# Learned estimates of DFT results for known or invented materials (not calculations)

Within ML-r²SCAN+rVV10, HfSiO4(110) [I41/amd] with a LaNi2(110) [Fd-3m] overlayer (remark: this method failed a lab check) is found to have a work of separation of 1.42 J m-2. Within ML-r²SCAN+rVV10, F-43m TiCoSb(110) on Immm Sr2PdO3(001) (remark: this method failed a lab check) is found to have a work of separation of 1.27 J m-2. Within ML-r²SCAN+rVV10, SiC(100) [F-43m] with a PbF2(111) [Fm-3m] overlayer, coincidence cell 2 (remark: this method failed a lab check) is found to have a work of separation of 2.35 J m-2. Within ML-r²SCAN+rVV10, PtSe2(0001) [P-3m1] with a ScAlN2(100) [Pmc21] [wurtzite (11-20)] overlayer (remark: this method failed a lab check) is found to have a work of separation of 0.68 J m-2.